Estimated by a model fitted to DFT

{"compound": "MgO", "space_group": "Fm-3m", "system": "one Ga atom in place of a host Mg atom and the Fe_Mg substitutional defect on neighbouring sites", "method": "estimated HSE06", "binding energy (positive if they attract) (Fe_Mg(+1) + Ga_Mg(+1) → Fe_Mg–Ga_Mg(+2)) [eV]": -0.38}
{"compound": "C", "space_group": "Fd-3m", "system": "diffusing Br interstitials with charge 0, diamond-cubic", "method": "ML-estimated r2SCAN", "energy barrier for diffusion (excluding formation) [eV]": 4.52}
{"compound": "Cu2O", "system": "interstitial Sb atoms carrying total charge +3, cuprite", "method": "ML-r2SCAN", "migration barrier [eV]": 0.82}
{"compound": "TiN", "system": "Si on N moving with a neighbouring V_N, rock-salt", "method": "ML-estimated r2SCAN", "long-range migration barrier [eV]": 4.07}
{"compound": "bixbyite In2O3", "system": "Li_In-P_In pair", "method": "ML-estimated HSE06", "binding energy (positive if they attract) (between neutral defects) [eV]": 4.81}
{"compound": "monoclinic ZrO2", "system": "Mg_Zr-C_i complex", "method": "ML-estimated HSE06", "fixed-charge binding energy (q = -4) [eV]": -0.52}
{"compound": "polar orthorhombic HfO2", "system": "one C atom in place of a host O atom and Lu occupying one Hf site on neighbouring sites", "method": "ML-HSE06", "defect-pair binding energy for C_O(-1) + Lu_Hf(-1) → C_O–Lu_Hf(-2) [eV]": -0.26}
{"compound": "4H-SiC", "system": "Fe in place of one Si atom paired with Se in place of one Si atom", "method": "surrogate HSE06", "remark": "shallow levels aren't counted", "-1/-2 thermodynamic level (from VBM) [eV]": 3.13}